Learned estimates of DFT results (not calculations):

Crystal  Space group  System  Functional  Impurity solution energy relative to its pure element [eV]
tungsten (W)  No. 223  zirconium dissolved at low concentration  ML-r²SCAN  0.54